Output of a DFT surrogate for real and hypothetical materials (not calculations)

Gd5Y11O24 (P1), Y migration by the vacancy mechanism, charge: 2, path: the easiest | ML-HSE06 on a learned potential's paths | migration barrier 2.48 eV
O6Se2SrZn (P21/c, no. 14), migration of the O vacancy, ion charge: -2, path: the easiest | ML-r2SCAN+U on a learned potential's paths | migration barrier 0.56 eV
Al3As2NaTe2 (P-4m2, no. 115), Na diffusing interstitially, ion charge: 1, path: the easiest | ML-HSE06 on a learned potential's paths | migration barrier 0.16 eV
BBaBiSe4 (C2/m, no. 12), migration of the Ba vacancy, ion charge: 2, path: the easiest | ML-r2SCAN+rVV10 on a learned potential's paths | migration barrier 0.92 eV
Ir12MoTi3 (P4/mmm, no. 123), Ir diffusing interstitially, path: the easiest | ML-r2SCAN on a learned potential's paths | migration barrier 0.77 eV
BaSr7ZrF20 (P2/m), Sr migration by the interstitial mechanism, charge: 2, path: the easiest | ML-r2SCAN on a learned potential's paths | migration barrier 1.74 eV
Cu3Pt4Ta (C2/c, no. 15), migration of the Cu vacancy, ion charge: 1, path: the easiest | ML-r2SCAN on a learned potential's paths | migration barrier 0.99 eV
Ag6CaY2 (P6/mmm, no. 191), Ag diffusing interstitially, path: the easiest | ML-r2SCAN on a learned potential's paths | migration barrier 0.20 eV
La2S11Te4 (C2/c, no. 15), migration of the La vacancy, ion charge: 3, path: the easiest | ML-HSE06 on a learned potential's paths | migration barrier 1.42 eV
Y3AlS6 (Cmc21), Al migration by the interstitial mechanism, charge: 1, path: the easiest | ML-HSE06 on a learned potential's paths | migration barrier 1.01 eV
NaFe3Al6Si6O21(BO3)3Br (R3m), Br migration by the vacancy mechanism, charge: -1, path: the easiest | ML-HSE06 on a learned potential's paths | migration barrier 3.89 eV
Cu3Lu3Sb4 (I-43d, no. 220), Cu diffusing interstitially, ion charge: 3, path: the easiest | ML-r2SCAN on a learned potential's paths | migration barrier 0.48 eV
NiHfO3 (R-3), O migration by the vacancy mechanism, charge: -2, path: the easiest | ML-r2SCAN+U on a learned potential's paths | migration barrier 0.91 eV
O6Sr2TiZr (I4/m, no. 87), migration of the Ti vacancy, ion charge: 3, path: the easiest | ML-r2SCAN on a learned potential's paths | migration barrier 2.98 eV
AlGeSr (P-6m2, no. 187), migration of the Ge vacancy, path: the easiest | ML-r2SCAN on a learned potential's paths | migration barrier 1.24 eV
Ag2K2SnTe4 (Fmm2, no. 42), Te diffusing interstitially, path: the easiest | ML-HSE06 on a learned potential's paths | migration barrier 0.41 eV